Surrogate-model predictions

Crystal & Space group & System & Theory & Remark & Result \\
\hline
hafnia & Pca2_1 & W_Hf–Ba_Hf complex & estimated DFT-HSE06 & - & pairing energy for (Ba_Hf–W_Hf)^{8-} formed from Ba_Hf^{2-} + W_Hf^{6-} (isolated defects minus complex) -1.03 eV \\
silicon carbide & F-43m & vacancy-assisted diffusion of substitutional lithium on silicon sites, 3C, charge state +1 & estimated DFT-r2SCAN & - & migration barrier 4.7 eV \\
wurtzite aluminum nitride & - & C_i–Ge_Al complex & ML-DFT-HSE06 & - & pairing energy for EF at midgap (isolated defects minus complex) 0.23 eV \\
diamond cubic Si & Fd-3m & Al on Si's site next to interstitial Cl & ML-predicted DFT-HSE06 & - & pairing energy for EF at the VBM (isolated defects minus complex) 1 eV \\
zirconium dioxide & P4_2/nmc & migration of the niobium interstitial, tetragonal, charge state +4 & ML-estimated DFT-r2SCAN & - & migration barrier 2.3 eV \\
quartz-type germania & - & Sr_Ge–Cu_Ge complex & ML-estimated DFT-HSE06 & - & pairing energy for (Cu_Ge–Sr_Ge)^{-} formed from Cu_Ge^{-} + Sr_Ge^{0} (isolated defects minus complex) 2.09 eV \\
ordered Hf0.5Zr0.5O2 & Pc & H_i–Zr_Hf complex, ordered alloy structure & ML-predicted DFT-HSE06 & shallow levels aren't counted & trap level Et − Ev (2-/-) 5.26 eV \\
2H-tungsten diselenide & - & Hf_W–Ba_W complex & estimated DFT-HSE06 & - & pairing energy for (Ba_W–Hf_W)^{+} formed from Ba_W^{+} + Hf_W^{0} (isolated defects minus complex) 1.08 eV \\
scandia & Ia-3 & migration of the tantalum interstitial, bixbyite, charge state +5 & estimated DFT-HSE06 & - & migration barrier 2.39 eV \\
ordered Si0.5Ge0.5 & F-43m & migration of the ruthenium interstitial, ordered zinc-blende, charge state +2 & surrogate DFT-r2SCAN & - & migration barrier 1.28 eV \\
β-silicon nitride & - & V_Si–Sn_Si complex & ML-estimated DFT-HSE06 & shallow levels aren't counted & trap level Et − Ev (-/0) 1.31 eV \\
HfSiO4 & I41/amd & Y on Si's site next to interstitial Cu & surrogate DFT-HSE06 & - & pairing energy for (Y_Si–Cu_i)^{0} formed from Y_Si^{-} + Cu_i^{+} (isolated defects minus complex) 0.79 eV \\